Estimated by a model fitted to DFT

Crystal  Space group  Case  Functional  Remark  Result
m-HfO2  -  As–In complex (As_O–In_Hf)  estimated HSE06 hybrid DFT  shallow levels aren't counted  (+1/0) thermodynamic transition level above the valence band edge 2.48 eV
AlN  -  interstitial Sc (Sc_i) diffusion, 3+ charge state  surrogate r2SCAN meta-GGA  -  migration barrier 1.73 eV
α-quartz SiO2  P3221, no. 154  Li–Na complex (Li_Si–Na_i)  ML-estimated HSE06 hybrid DFT  -  binding energy E_b for Li_Si′ + Na_i^{•} → (Li_Si-Na_i)^{×} (positive if bound) 2.26 eV
CdTe  F-43m  Ru migration by the interstitial mechanism, zinc-blende, charge +2  estimated r2SCAN meta-GGA  -  migration barrier 0.88 eV
ZnGaInO4  P2/m, no. 10  Fe–Si complex (Fe_In–Si_O), alloy in an ordered configuration  ML-estimated HSE06 hybrid DFT  shallow levels aren't counted  (+6/+5) thermodynamic transition level above the valence band edge 0.27 eV
Si  -  Mn–Mn complex (Mn_i–Mn_i)  estimated HSE06 hybrid DFT  -  binding energy E_b for Mn_i^{×} + Mn_i^{•} → (Mn_i-Mn_i)^{•} (positive if bound) 1.04 eV
Cu2O  Pn-3m, no. 224  interstitial vanadium diffusion, cuprite, 2+ charge state  ML-r2SCAN meta-GGA  -  migration barrier 0.73 eV
Y2O3  Ia-3, no. 206  diffusion of O-site As via O vacancies, bixbyite, 1- charge state  ML-r2SCAN meta-GGA  -  migration barrier 2.93 eV
4H-SiC  -  Al–As complex (Al_Si–As_C)  ML-HSE06 hybrid DFT  -  binding energy E_b for Al_Si′ + As_C^{•} → (Al_Si-As_C)^{×} (positive if bound) 0.53 eV
GaN  -  Be–F complex (Be_i–F_i)  ML-predicted HSE06 hybrid DFT  -  binding energy E_b for n-type limit, E_F = E_c (positive if bound) 1.62 eV
Si3N4  P63/m, no. 176  interstitial Sn (Sn_i) diffusion, β-phase, 1+ charge state  ML-predicted HSE06 hybrid DFT  -  migration barrier 0.19 eV
ZrHfO4  Pc, no. 7  B–Y complex (B_Hf–Y_Zr), alloy in an ordered configuration  estimated HSE06 hybrid DFT  -  binding energy E_b for B_Hf^{•} + Y_Zr^{×} → (B_Hf-Y_Zr)^{•} (positive if bound) 1.36 eV
cubic BAs  -  Ta–Ni complex (Ta_B–Ni_i)  ML-estimated HSE06 hybrid DFT  shallow levels aren't counted  (+2/+1) thermodynamic transition level above the valence band edge 0.57 eV
tungstenite (WS2)  P63/mmc, no. 194  O–Cr complex (O_S–Cr_i)  ML-HSE06 hybrid DFT  -  binding energy E_b for n-type limit, E_F = E_c (positive if bound) 0.11 eV
hexagonal La2O3  -  Si–Mn complex (Si_O–Mn_i)  ML-HSE06 hybrid DFT  shallow levels aren't counted  (+7/+5) thermodynamic transition level above the valence band edge 1.95 eV
zinc-blende GaAs  F-43m  Fe on Ga's site next to N on As's site  ML-predicted HSE06 hybrid DFT  -  binding energy E_b for Fe_Ga^{×} + N_As^{×} → (Fe_Ga-N_As)^{×} (positive if bound) 0.24 eV